# Predictions of a model fitted to DFT for materials that may not exist (not calculations)

According to ML-r2SCAN meta-GGA, W81Ta19 metallic glass (remark: a learned potential made the glass) has a ΔE_form of 0.35 eV per atom.